According to ML-r2SCAN+rVV10, RbTlBr2F2 [No. 63] has an effective mass (holes) of 2.11 m_0.

According to ML-r2SCAN+U, La2VO5 [No. 62] has a formation energy from the elements of -3.42 eV/atom.

At the ML-r2SCAN+rVV10 level, the (02-27) surface of TmAl3(BO3)4 [R32] shows a surface energy γ of 1.55 J m-2.

According to ML-r2SCAN with HSE06 band edges, an YTe contact on Ge (110) (remark: this method failed a lab check) has an electron barrier height of 0.65 eV.